ML-r²SCAN gives LaScMgSn2 (I-4m2) a resistivity times mean free path along worst axis of 40 ×10⁻¹⁶ Ω m². ML-r²SCAN predicts that AuIrV₂ (P4/nmm) has a lead of parallel spins over the best other order of -29 meV per magnetic atom. ML-r2SCAN+U shifted to the HSE06 gap gives Cr₂V₃As₆O₂₄ (P4̄2₁m) an onset of direct absorption at 1 per μm of 2.5 eV. ML-r2SCAN+rVV10 predicts that Sn₂Mo (Pmn2₁) has a mean interband ε2 from 800 to 2500 nm of 21.